According to ML-GGA-PBEsol, Sc2CoGe6 (space group Amm2) has a phonon-limited resistivity at 300 K of 37 μΩ cm.

According to ML-r²SCAN, O9 Pa7 Sr1 (space group P4/mmm) has a phonon-limited resistivity at 300 K of 41 μΩ cm.

According to ML-GGA-PBEsol, Al4 Co3 Ni1 (space group P4/mmm) has a phonon-limited resistivity at 300 K of 6 μΩ cm.

At the ML-r²SCAN level, Hf2 Ni1 Sn1 (space group P21/m) shows a phonon-limited resistivity at 300 K of 49 μΩ cm.